Estimates, from a fitted model

For each compound: ML-estimated band gap [electron-volts]; ML-estimated Debye temperature [kelvin]; ML-estimated shear modulus G [GPa]; ML-estimated fusion temperature [K]; ML-estimated enthalpy of formation [eV/atom]
MgRh1.95Fe0.05O4 | 2.10 443 56 2011 -1.58
Na2Tl2O5 | 2.31 272 29.6 1097 -1.11
MnIn2(SN)2 | 1.31 293 35.9 1338 -0.42
Ba4S3O | 3.45 222 25.1 2018 -2.48
RbTmP2S6 | 2.98 201 11.9 1088 -1.13
NdV3Fe4O12 | 0.61 526 72 1622 -2.31
Cs2Se | 3.26 114 5.8 919 -1.32
Rb2.4Li0.6SrMnN3 | 0.93 243 18.4 1020 -0.51